Machine-learning estimates, not calculations

Q: What does estimated r2SCAN+rVV10 give for InS (101) (Pnnm) covered by HfS2 (0001) (P-3m1)?
A: The work of separation (WoS) is 0.44 J/m^2.

Q: What does estimated r2SCAN+rVV10 give for ZnO (10-10) (P6_3mc) covered by LaSn3 (100) (Pm-3m) (remark: this method failed a lab check: work of separation)?
A: The work of separation (WoS) is 1.6 J/m^2.

Task: estimate the estimated r2SCAN+rVV10 result for CuSe2 (101) (Pnnm) covered by C (0001) (P6_3/mmc).
Answer: work of separation (WoS) 0.29 J/m^2

Task: estimate the estimated r2SCAN+rVV10 result for YSi2 (101) (I4_1/amd) covered by TbMg (100) (Pm-3m).
Answer: work of separation (WoS) 2.65 J/m^2

Task: estimate the estimated r2SCAN+rVV10 result for ZnSnF6 (01-12) (R-3) covered by InF3 (01-12) (R-3c).
Answer: work of separation (WoS) 1.37 J/m^2

Q: What does estimated r2SCAN+rVV10 give for CaMgC2O6 (21-34) (R-3) covered by AlB2 (10-11) (P6/mmm) (remark: this method failed a lab check: work of separation)?
A: The work of separation (WoS) is 0.67 J/m^2.

Q: What does estimated r2SCAN+rVV10 give for Pm-3m TiRe(110) on Fm-3m MgSe(100) (remark: this method failed a lab check: work of separation)?
A: The work of separation (WoS) is 1.76 J/m^2.

Task: estimate the estimated r2SCAN+rVV10 result for Ti5Si4 (001) (P4_12_12) covered by LuPd (100) (Pm-3m).
Answer: work of separation (WoS) 3.27 J/m^2

Task: estimate the estimated r2SCAN+rVV10 result for Pm (0001) (P6_3/mmc) covered by CuSe2 (001) (Pnnm).
Answer: work of separation (WoS) 3.27 J/m^2

Task: estimate the estimated r2SCAN+rVV10 result for ScB2 (10-11) (P6/mmm) covered by ZrN (100) (Fm-3m).
Answer: work of separation (WoS) 1.97 J/m^2

Task: estimate the estimated r2SCAN+rVV10 result for VP (10-10) (P6_3/mmc) covered by AuSn4 (001) (Ccce).
Answer: work of separation (WoS) 1.25 J/m^2

Q: What does estimated r2SCAN+rVV10 give for NaInS2 (10-11) (R-3m) covered by V (100) (Im-3m) (remark: this method failed a lab check: work of separation)?
A: The work of separation (WoS) is 2.55 J/m^2.

Q: What does estimated r2SCAN+rVV10 give for SrCN2 (11-20) (R-3m) covered by PdGe (111) (Pnma) (remark: this method failed a lab check: work of separation)?
A: The work of separation (WoS) is 0.95 J/m^2.

Q: What does estimated r2SCAN+rVV10 give for BiAlO3 (11-20) (R3c) covered by TbNiSb (110) (F-43m)?
A: The work of separation (WoS) is 2.21 J/m^2.

Q: What does estimated r2SCAN+rVV10 give for Cmcm Y3Ge4(001) on Pm-3m SrHg(110)?
A: The work of separation (WoS) is 1.39 J/m^2.

Task: estimate the estimated r2SCAN+rVV10 result for P-62m TaN(10-11) on I4/mcm CoSn2(100).
Answer: work of separation (WoS) 1.68 J/m^2

Task: estimate the estimated r2SCAN+rVV10 result for AlGaN2 (010) (Pmc2_1) [wurtzite (10-10)] covered by BiGaO3 (100) (Pcca).
Answer: work of separation (WoS) 2.29 J/m^2

Task: estimate the estimated r2SCAN+rVV10 result for TiC (100) (Fm-3m) covered by MoP (0001) (P-6m2).
Answer: work of separation (WoS) 4.18 J/m^2

Q: What does estimated r2SCAN+rVV10 give for Xe (111) (Fm-3m) covered by TiRu (100) (Pm-3m) (remark: this method failed a lab check: work of separation)?
A: The work of separation (WoS) is 0.38 J/m^2.

Task: estimate the estimated r2SCAN+rVV10 result for Rb2TeCl6 (100) (Fm-3m) covered by LaBO3 (101) (Pnma).
Answer: work of separation (WoS) 0.33 J/m^2

Q: What does estimated r2SCAN+rVV10 give for I4/mcm Pt3Ge(101) on Pm-3m YPd3(100)?
A: The work of separation (WoS) is 3.6 J/m^2.

Task: estimate the estimated r2SCAN+rVV10 result for P21/m ZrTe3(001) on P63/mcm Sc5Ge3(10-10).
Answer: work of separation (WoS) 2.02 J/m^2

Task: estimate the estimated r2SCAN+rVV10 result for NaCl (110) (Fm-3m) covered by ErMg (110) (Pm-3m) (remark: this method failed a lab check: work of separation).
Answer: work of separation (WoS) 0.81 J/m^2

Task: estimate the estimated r2SCAN+rVV10 result for SiO2 (101) (P4_12_12) covered by TaN (11-20) (P-6m2) (remark: this method failed a lab check: work of separation).
Answer: work of separation (WoS) 2.68 J/m^2

Q: What does estimated r2SCAN+rVV10 give for FeF2 (001) (P4_2/mnm) covered by MgPSe3 (0001) (R-3)?
A: The work of separation (WoS) is 0.43 J/m^2.

Q: What does estimated r2SCAN+rVV10 give for YZn (100) (Pm-3m) covered by Ta (110) (Im-3m)?
A: The work of separation (WoS) is 3.36 J/m^2.

Q: What does estimated r2SCAN+rVV10 give for SiO2 (101) (P4_12_12) covered by NbB (001) (Cmcm) (remark: this method failed a lab check: work of separation)?
A: The work of separation (WoS) is 2.53 J/m^2.

Task: estimate the estimated r2SCAN+rVV10 result for FeGa3 (101) (P4_2/mnm) covered by Th2N2Te (103) (I4/mmm).
Answer: work of separation (WoS) 1.44 J/m^2

Q: What does estimated r2SCAN+rVV10 give for TeO2 (100) (P4_12_12) covered by Ti (10-11) (P6_3/mmc) (remark: this method failed a lab check: work of separation)?
A: The work of separation (WoS) is 6.53 J/m^2.

Task: estimate the estimated r2SCAN+rVV10 result for Nb2Se (001) (C2/m) covered by Mo3Ga (100) (Pm-3n).
Answer: work of separation (WoS) 2.25 J/m^2

Task: estimate the estimated r2SCAN+rVV10 result for YGa2 (10-11) (P6/mmm) covered by TiAl3 (001) (I4/mmm).
Answer: work of separation (WoS) 2.61 J/m^2

Q: What does estimated r2SCAN+rVV10 give for Mg (10-10) (P6_3/mmc) covered by CuMnAs (001) (P4/nmm)?
A: The work of separation (WoS) is 2.33 J/m^2.